{"formula": "Ba6V5ZnIrO20", "sg": "Pm", "xc": "ML-r²SCAN+U", "mean phonon frequency [cm-1]": 328}
{"formula": "Ba3Fe2Ga2Al2O12", "sg": "P2_1", "xc": "ML-r²SCAN+U", "mean phonon frequency [cm-1]": 354}